At the ML-r2SCAN level, a dilute solid solution of aluminum in hafnium (Hf) (P63/mmc) shows a solution enthalpy referenced to the pure solute element of -0.63 eV.